# Machine-learning estimates for known or invented materials

## AlBi₂O₄Br in #123
ML-DFT (r2SCAN) results
hydrostatic bulk modulus: 69 GPa

## Ca₃Mg₂₂Pt₆ in #156
ML-DFT (r2SCAN) results
reflectance (650 nm): 75.4 %